Rough figures, taken from calculations and perturbed at random

HfO2 in Pca21, complex of C at an O site and substitutional Y on the Hf sublattice by approximate HSE06 => binding energy (positive if they attract) (C_O(+2) + Y_Hf(-1) → C_O–Y_Hf(+1)) 0.41 eV